A fitted model's guesses for known or invented materials (not calculations).

With ML-r2SCAN+rVV10, we obtain for P41212 MgAs4(101) on C2/m Nb2Se(001) (remark: this method failed a lab check) a separation work of 0.9 J/m^2.

With ML-r2SCAN+rVV10, we obtain for Pm-3m YZn(100) on P-3m1 La2O2Se(0001) (remark: this method failed a lab check) a separation work of 1.4 J/m^2.

Calculations on cubic GeTe(110) with a monoclinic As₂Se₃(010) overlayer with ML-r2SCAN+rVV10 (remark: this method failed a lab check) yield a separation work of 0.3 J/m^2.

Calculations on hexagonal CaP(10-10) with a tetragonal ZnSnAs₂(100) overlayer with ML-r2SCAN+rVV10 (remark: this method failed a lab check) yield a separation work of 1.2 J/m^2.

With ML-r2SCAN+rVV10, we obtain for cubic Lu₂O₃(110) with a trigonal CaZn₂P₂(0001) overlayer (remark: this method failed a lab check) a separation work of 1.2 J/m^2.

Calculations on P63/mmc Ho(0001) on P-4m2 Si3Ge(110) [diamond structure (100)] with ML-r2SCAN+rVV10 (remark: this method failed a lab check) yield a separation work of 3.1 J/m^2.

With ML-r2SCAN+rVV10, we obtain for HfO₂(110) (Pca2₁) with an orthorhombic LaScO₃(100) overlayer (remark: this method failed a lab check) a separation work of 2.4 J/m^2.

Calculations on tetragonal MgF₂(110) with an orthorhombic PbBi₂S₄(001) overlayer with ML-r2SCAN+rVV10 (remark: this method failed a lab check) yield a separation work of 0.4 J/m^2.

With ML-r2SCAN+rVV10, we obtain for cubic SiGe(110) with a cubic Au(111) overlayer (remark: this method failed a lab check) a separation work of 2.1 J/m^2.

Calculations on SiO₂(101) (P4₁2₁2) with a tetragonal AcOCl(001) overlayer with ML-r2SCAN+rVV10 (remark: this method failed a lab check) yield a separation work of 1.5 J/m^2.

With ML-r2SCAN+rVV10, we obtain for Fm-3m Pt(100) on R-3m MgB9N(0001) (remark: this method failed a lab check) a separation work of 4.8 J/m^2.

Calculations on Pm-3m ScF3(110) on R-3m KDyS2(10-14) with ML-r2SCAN+rVV10 (remark: this method failed a lab check) yield a separation work of 0.8 J/m^2.

Calculations on I-42m Cu2HgGeS4(001) on Fm-3m K2PdCl6(110) with ML-r2SCAN+rVV10 (remark: this method failed a lab check) yield a separation work of 0.4 J/m^2.

Calculations on trigonal BaMg₂P₂(10-11) with a cubic SrMg(100) overlayer with ML-r2SCAN+rVV10 (remark: this method failed a lab check) yield a separation work of 0.9 J/m^2.

Calculations on cubic Li(110) with a cubic Cu(100) overlayer with ML-r2SCAN+rVV10 (remark: this method failed a lab check) yield a separation work of 2.1 J/m^2.

Calculations on P63/mmc MgMoN2(10-12) on Pnma K2SO4(010) with ML-r2SCAN+rVV10 (remark: this method failed a lab check) yield a separation work of 0.8 J/m^2.

Calculations on tetragonal InGaAs₂(100) [zincblende (110)] with an orthorhombic ZnCl₂(010) overlayer with ML-r2SCAN+rVV10 (remark: this method failed a lab check) yield a separation work of 0.7 J/m^2.

With ML-r2SCAN+rVV10, we obtain for SiC(100) (F-43m) with an orthorhombic K₂PtS₂(001) overlayer (remark: this method failed a lab check) a separation work of 0.8 J/m^2.

Calculations on tetragonal ZrGeO₄(001) with a cubic LaH₂(111) overlayer with ML-r2SCAN+rVV10 (remark: this method failed a lab check) yield a separation work of 1.5 J/m^2.

Calculations on cubic BaSnO₃(100) with a cubic BN(110) overlayer with ML-r2SCAN+rVV10 (remark: this method failed a lab check) yield a separation work of 1.4 J/m^2.

Calculations on monoclinic YTaO₄(001) with an orthorhombic BaZnF₄(110) overlayer with ML-r2SCAN+rVV10 (remark: this method failed a lab check) yield a separation work of 1.2 J/m^2.

Calculations on cubic LiCl(100) with a monoclinic TaSe₃(10-1) overlayer with ML-r2SCAN+rVV10 (remark: this method failed a lab check) yield a separation work of 0.2 J/m^2.

Calculations on rhombohedral LiCoO₂(0001) with a rhombohedral MgPdF₆(0001) overlayer with ML-r2SCAN+rVV10 (remark: this method failed a lab check) yield a separation work of 2.2 J/m^2.

Calculations on cubic AlAs(110) with a monoclinic NdS₂(100) overlayer with ML-r2SCAN+rVV10 (remark: this method failed a lab check) yield a separation work of 0.8 J/m^2.

Calculations on trigonal SiO₂(10-11) with a hexagonal TaS₂(0001) overlayer, coincidence cell 3 with ML-r2SCAN+rVV10 (remark: this method failed a lab check) yield a separation work of 0.7 J/m^2.

With ML-r2SCAN+rVV10, we obtain for orthorhombic CaNb₂O₄(100) with a cubic BN(110) overlayer, coincidence cell 2 (remark: this method failed a lab check) a separation work of 0.9 J/m^2.

Calculations on tetragonal Ga₂AsP(100) [zincblende (110)] with a cubic LaS(100) overlayer with ML-r2SCAN+rVV10 (remark: this method failed a lab check) yield a separation work of 1.3 J/m^2.

With ML-r2SCAN+rVV10, we obtain for I-4 Cu2ZnGeTe4(100) on P3221 SiO2(10-11), fit 2 (remark: this method failed a lab check) a separation work of 1.4 J/m^2.

With ML-r2SCAN+rVV10, we obtain for cubic Cr(100) with a cubic Li(100) overlayer (remark: this method failed a lab check) a separation work of 1.6 J/m^2.

With ML-r2SCAN+rVV10, we obtain for hexagonal Mg(0001) with a tetragonal In(001) overlayer (remark: this method failed a lab check) a separation work of 1.1 J/m^2.

With ML-r2SCAN+rVV10, we obtain for cubic NdPt₂(110) with a cubic Pt(110) overlayer (remark: this method failed a lab check) a separation work of 4.6 J/m^2.

Calculations on orthorhombic LaYO₃(100) with an orthorhombic Cr₃C₂(001) overlayer, coincidence cell 2 with ML-r2SCAN+rVV10 (remark: this method failed a lab check) yield a separation work of 2.2 J/m^2.